Estimates for ideal, clean interfaces

crystal  functional  remark  ideal work of separation [J/m2]
hexagonal Hf<sub>3</sub>Al<sub>3</sub>C<sub>5</sub>(0001) on a tetragonal Ba<sub>2</sub>Nb<sub>5</sub>O<sub>9</sub>(001) substrate  ML-predicted r2SCAN+rVV10  -  2.22
Cd(0001)/WSi<sub>2</sub>(101) interface  ML-predicted r2SCAN+rVV10  this method has passed no lab check, and failed one on pairs that react  1.51
hexagonal ScB<sub>2</sub>(11-20) on an orthorhombic PdGe(101) substrate  ML-predicted r2SCAN+rVV10  -  3.07
cubic Mo<sub>3</sub>Ge(100) on a zinc-blende BeTe(100) substrate  ML-predicted r2SCAN+rVV10  this method failed a lab check: work of separation  2.14
L12 NbRh<sub>3</sub>(100) on a tetragonal Cr<sub>5</sub>B<sub>3</sub>(101) substrate  ML-predicted r2SCAN+rVV10  -  5.54
Fm-3m ThN(100) on F-43m GaAs(100)  ML-predicted r2SCAN+rVV10  this method failed a lab check: work of separation  1.83
Pnnm Pd2B(101) on Im-3m Na(110)  ML-predicted r2SCAN+rVV10  -  1.74
tetragonal AgAuF<sub>4</sub>(101) on a tetragonal CuGaSe<sub>2</sub>(101) substrate  ML-predicted r2SCAN+rVV10  -  0.92
I4/mcm Fe2B(001) on C2/c SnNb2O6(11-1)  ML-predicted r2SCAN+rVV10  this method failed a lab check: work of separation  1.3
perovskite Ti<sub>3</sub>AlC(100) on a hexagonal PtSn(10-11) substrate  ML-predicted r2SCAN+rVV10  -  3.68
bcc Cs(110) on a wolframite InNbO<sub>4</sub>(010) substrate  ML-predicted r2SCAN+rVV10  this method failed a lab check: work of separation  1.05
orthorhombic Co<sub>2</sub>Si(100) on a cubic LaSb(100) substrate  ML-predicted r2SCAN+rVV10  -  2.63
α2-Ti<sub>3</sub>Al(10-10) on an orthorhombic Pd<sub>3</sub>S(111) substrate  ML-predicted r2SCAN+rVV10  -  4.29
cubic RbF(100) on a cubic Li<sub>2</sub>S(110) substrate  ML-predicted r2SCAN+rVV10  -  0.48
Fm-3m LaTe(100) on Fm-3m Mg2Sn(110)  ML-predicted r2SCAN+rVV10  this method failed a lab check: work of separation  1.03
fcc Pd(100) on a tetragonal W<sub>2</sub>B(101) substrate  ML-predicted r2SCAN+rVV10  -  5.15